CuPSe₂ (space group I4̄2d); ML-r²SCANh (remark: without LO-TO splitting); highest-frequency Γ mode without LO–TO splitting 397 cm⁻¹
YCu₂Tc₃NiPd₂ (space group P6̄); ML-r²SCAN; shear elastic modulus 64 GPa